# Output of a DFT surrogate for materials that may not exist (not simulated directly)

We ran ML-r2SCAN on Ca3As2O8 [P-3m1, No. 164] (remark: without LO-TO splitting) and found that its highest phonon wavenumber at q = 0 (without LO–TO splitting) is 888 cm⁻¹. When the (0001) surface of Pb2NbSe2 [R3m] is calculated with ML-r2SCAN+rVV10, the surface energy γ is 0.39 J m⁻². We ran ML-r2SCAN+rVV10 on amorphous germanium-antimony-tellurium (5 at.% Ge, 30 at.% Sb and 65 at.% Te) (remark: a learned potential made the glass) and found that its ΔE_form is 0.02 eV/atom. When a neutral O vacancy in HgBe3O4 [P21] (O-rich) is calculated with ML-r2SCAN, the E_f is 3.03 eV. We ran ML-r2SCAN on non-crystalline Hf-Lu-Sr-O-N (cation ratio Hf:Lu:Sr = 94:4:2, N/(N+O) = 0.3) (remark: a learned potential made the glass) and found that its εs is 22.4. When Tc3Mo2Ti4 [P-3m1, No. 164] is calculated with ML-r2SCAN, the K0 is 216 GPa. When PtSc7W12O48 [P1] is calculated with ML-r2SCAN (remark: without LO-TO splitting), the highest phonon wavenumber at q = 0 (without LO–TO splitting) is 1039 cm⁻¹. We ran ML-r2SCAN on Ba3Hf2NiSb2PbO14 [P-3m1] and found that its static dielectric constant κ is 34.3. When Pt16PdTi14Hf [C2/m, No. 12] is calculated with ML-HSE06, the estimated VBM–CBM gap is 0.00 eV. When B vacancy in Na3BAs2 [C2/c] is calculated with ML-r2SCAN+rVV10 with HSE06 band edges (remark: further charges may be stable), the charge-state transition level (0/-) referenced to the VBM is 1.09 eV. When amorphous Si-Sc-Ti-Ta-O (cation ratio Si:Sc:Ti:Ta = 56:26:10:8) is calculated with ML-r2SCAN (remark: a learned potential made the glass), the estimated E_gap (incl. tail states) is 3.45 eV. When CuH10C10P2O2I [C2, No. 5] is calculated with ML-r2SCAN and r2SCAN+rVV10, the static dielectric constant κ is 4.07. We ran ML-r2SCAN with HSE06's shift on amorphous Zn83B17 oxynitride with 19% N (remark: a learned potential made the glass; this method failed a lab check) and found that its estimated optical band gap (Tauc) is 2.49 eV. When amorphous Si33.4Ti2.1O51.6N12.9 is calculated with ML-r2SCAN+rVV10 (remark: a learned potential made the glass), the E-modulus is 97 GPa. We ran ML-r2SCAN on the (0001) surface of Zn5Li6SbF19 [R3, No. 146] (from the bulk band edges) and found that its IP is 6.54 eV. We ran ML-HSE06, on the structure from r2SCAN on HgW2Se2S2 [Pm] and found that its optical dielectric constant ε∞ calculated with HSE06 is 11.1. We ran ML-HSE06 + spin-orbit coupling on the In0.5625Al0.0625Ga0.375As/MgS heterojunction, pseudomorphic on InP(110) (remark: this method failed a lab check) and found that its valence band offset of In0.5625Al0.0625Ga0.375As with respect to MgS is 2.28 eV. We ran ML-r2SCAN on a learned potential's paths on Po vacancy (v_Po) diffusion in GaAgPo2 [P3m1, No. 156] (path: the easiest) and found that its Em is 0.63 eV. We ran ML-r2SCAN on Sn2Pd8Zr [C2/m, No. 12] and found that its plasma frequency ωp is 3.68 eV. When an amorphous SiO2–HfO2 dielectric stack incorporating a layer of Gd–Zr–O with cation fractions of 50% Gd and 50% Zr is calculated with ML-r2SCAN (remark: a learned potential made the glass; this method failed a lab check; the HfO2 is largely crystalline), the Vt shift is -0.257 V. We ran ML-r2SCAN on BiErO3 [Pnma, No. 62] and found that its modulus of rigidity is 63 GPa. We ran ML-r2SCAN with HSE06's shift on amorphous Y36La34Si30 oxide (remark: a learned potential made the glass; this method failed a lab check) and found that its estimated optical band gap (Tauc) is 5.80 eV. When cubic TiN (100)/tetragonal RbAlF4 (001) is calculated with ML-r2SCAN+rVV10 with HSE06 band edges (remark: this method failed a lab check), the ΦBn is 4.78 eV. We ran ML-r2SCAN+rVV10 on amorphous barium-germanium-antimony-sulfur (13 at.% Ba, 8 at.% Ge, 21 at.% Sb and 58 at.% S) (remark: a learned potential made the glass) and found that its dens. is 4.06 g/cm^3. We ran ML-HSE06 + spin-orbit coupling on the InxAl1−xN (x = 0.375)/MgxZn1−xO (x = 0.375) heterojunction, pseudomorphic on GaN(10−10) (remark: this method failed a lab check) and found that its conduction band offset of Mg0.375Zn0.625O with respect to In0.375Al0.625N is 0.48 eV. When the (10-1) surface of SnCd3K2As4 [Cm, No. 8] is calculated with ML-RPBE, the DFT-RPBE adsorption energy E_ads of N is 1.55 eV. We ran ML-r2SCAN on the point defect v_O^0 in WZr7Sr8O24 [P-1, No. 2] (oxygen chemical potential at its upper limit) and found that its E_f is 6.47 eV. We ran ML-r2SCAN and r2SCAN+rVV10 on Ga3YCa2Te6S2 [P-1, No. 2] and found that its static dielectric constant κ is 14.5. When the amorphous SiO2/HfO2 interface modified by a layer of yttrium oxide is calculated with ML-r2SCAN (remark: a learned potential made the glass; this method failed a lab check; the HfO2 is largely crystalline), the Vt shift is -0.389 V. When orthorhombic Sb2O3 [Pccn, No. 56] is calculated with ML-r2SCAN, the mh* is 1.31 mₑ. When In0.375Ga0.625As/Hg0.375Zn0.625S0.0625Se0.9375 on InP(001) is calculated with ML-HSE06 + spin-orbit coupling (remark: this method failed a lab check), the conduction band offset of Hg0.375Zn0.625S0.0625Se0.9375 with respect to In0.375Ga0.625As is -0.08 eV. When In2Zr2Si3Se [P312, No. 149] is calculated with ML-r2SCAN+rVV10, the estimated VBM–CBM gap is 0.00 eV.